Approximate values from a learned model (not simulated directly).

- Sr$_{2}$ZnO$_{3}$ in Pmmn: ML-r2SCAN predicted change in band gap per unit volumetric strain -3.75 eV
- CsB3ON3 in P21/c: ML-r2SCAN predicted change in band gap per unit volumetric strain -2.25 eV
- Ba2CaTi3O9 in Cmm2: ML-r2SCAN predicted change in band gap per unit volumetric strain -0.39 eV
- CaNiP4O12 in C2/c: ML-r²SCAN+U predicted change in band gap per unit volumetric strain -1.44 eV
- Pb$_{3}$ZnMnO$_{6}$ in R-3c: ML-r²SCAN+U predicted change in band gap per unit volumetric strain 0.18 eV
- MgBe$_{2}$B$_{28}$ in P1: ML-r2SCAN predicted change in band gap per unit volumetric strain 0.36 eV
- Cu$_{3}$ScSe$_{3}$ in R-3: ML-r2SCAN predicted change in band gap per unit volumetric strain 0.56 eV